Estimates for ideal, clean interfaces

ML-predicted r2SCAN+rVV10 run on fcc Pd (110)/orthorhombic Cu3Sn (100) finished: work of separation = 3.3 J/m²
ML-predicted r2SCAN+rVV10 run on I41/a SrMoO4(001) on R-3m CdCN2(01-12) finished: work of separation = 0.6 J/m²
ML-predicted r2SCAN+rVV10 run on I-4 Zr3Te(101) on P63/mmc Hf(10-11) finished: work of separation = 2.9 J/m²
ML-predicted r2SCAN+rVV10 run on C15 YNi2 (110)/cubic GaAs (110) (remark: this method failed a lab check: work of separation) finished: work of separation = 2.3 J/m²
ML-predicted r2SCAN+rVV10 run on fcc Rh (110)/tetragonal YPO4 (100) (remark: this method failed a lab check: work of separation) finished: work of separation = 0.9 J/m²
ML-predicted r2SCAN+rVV10 run on cubic K2O (110)/cubic RbAu (110) finished: work of separation = 0.5 J/m²
ML-predicted r2SCAN+rVV10 run on Pm-3m YZn(110) on C2/m CuAl(001) finished: work of separation = 2.8 J/m²
ML-predicted r2SCAN+rVV10 run on hexagonal Re (10-11)/hexagonal MoN (11-20) finished: work of separation = 5 J/m²